Machine-learning estimates, not calculations

## 3C-carborundum, zinc incorporated on the carbon sublattice paired with vanadium incorporated on the silicon sublattice
ML-estimated HSE06 results
remark: shallow levels aren't counted
transition level above valence band (0/-1): 1.07 eV

## monoclinic hafnium(IV) oxide (P21/c), vacancy–indium complex (V_Hf–In_Hf)
ML-predicted HSE06 results
remark: shallow levels aren't counted
transition level above valence band (-3/-5): 2.44 eV

## hafnium zirconate (HfZrO4) (Pc), hydrogen–magnesium complex (H_i–Mg_Zr), an ordered alloy
ML-estimated HSE06 results
remark: shallow levels aren't counted
transition level above valence band (+2/+1): 0.49 eV

## alpha-quartz silicon(IV) oxide, aluminum–silver complex (Al_Si–Ag_Si)
ML-HSE06 results
remark: shallow levels aren't counted
transition level above valence band (+1/0): 0.49 eV

## monoclinic zirconium(IV) oxide (P21/c), lithium–cobalt complex (Li_i–Co_i)
estimated HSE06 results
remark: shallow levels aren't counted
transition level above valence band (+4/+3): 1.09 eV

## C (Fd-3m), B on C's site next to interstitial Ni
estimated HSE06 results
remark: shallow levels aren't counted
transition level above valence band (0/-1): 3.59 eV

## α-Al2O3 (R-3c), Ti on Al's site next to interstitial Cr
ML-HSE06 results
remark: shallow levels aren't counted
transition level above valence band (+3/+2): 2.75 eV

## aluminium nitride (AlN), potassium–gallium complex (K_i–Ga_Al)
ML-estimated HSE06 results
remark: shallow levels aren't counted
transition level above valence band (+1/-1): 5.2 eV

## gallium mononitride (GaN), nitrogen–carbon complex (N_i–C_N)
ML-predicted HSE06 results
remark: shallow levels aren't counted
transition level above valence band (+3/+2): 0.4 eV

## β-gallium sesquioxide, zirconium–molybdenum complex (Zr_Ga–Mo_Ga)
surrogate HSE06 results
remark: shallow levels aren't counted
transition level above valence band (+2/+1): 2.76 eV